Calculated results with some random noise added

crystal, symmetry, system, theory, remark, result
tetragonal SrTiO3, -, H_i interstitial beside sodium at a strontium site, approximate HSE06, "sensitive to the host's soft mode; the perfect host can distort, which the reference lacks", binding energy with the Fermi level at the host's own trapped hole's level 0.31 eV
rhombohedral LaAlO3, R-3c, complex of Si at an Al site and a V_La vacancy, approximate HSE06, the host may rearrange around Si_Al–v_La(+2); a lower state of Si_Al–v_La(+2) may be missing; the host may rearrange around Si_Al–v_La(+1), ε(+2/+1) referenced to the valence band edge 0.13 eV
"Hf0.5Zr0.5O2 in hafnia's polar orthorhombic form, with Hf and Zr in alternate (001) planes", -, complex of substitutional Ta on the Hf site and La at a site normally held by Hf at nearest-neighbour separation, approximate HSE06, the host may rearrange around La_Hf–Ta_Hf(+2), thermodynamic +2/+1 level above the valence band 0.63 eV
NiSi2, -, "Ti_Ni-V_Ni pair, fluorite-type", approximate r2SCAN, "In r2SCAN the search met a form with two or more host atoms on other elements' sites, 1.3 eV under the path's top; The r2SCAN search in 96 sites also met a path whose top is at only about 2.2 eV", long-range migration barrier (at least along [1 0 1]) 2.9 eV
alpha-Al2O3, R-3c, C on Al's site next to C on Al's site, approximate HSE06, C_Al–C_Al(-6) may not be converged; the host may rearrange around C_Al(-3), binding energy (positive if they attract) (C_Al(-3) + C_Al(-3) → C_Al–C_Al(-6)) 3.4 eV
InGaZnO4, P2/m, "vacancy of Ga next to a vacancy of O, an ordered alloy", approximate HSE06, the host may rearrange around v_Ga(0); v_Ga can rearrange into a lower defect, binding energy with pair and constituents neutral 4.18 eV
C, Fd-3m, H_i defect as a nearest neighbour of S on the C sublattice, approximate HSE06, -, binding energy (positive if they attract) (between neutral defects) 3.53 eV
"zircon, ZrSiO4", -, single P atom replacing Si and an extra H atom between lattice sites on neighbouring sites, approximate HSE06, -, binding energy (positive if they attract) (P_Si(-1) + H_i(-1) → P_Si–H_i(-2)) -0.04 eV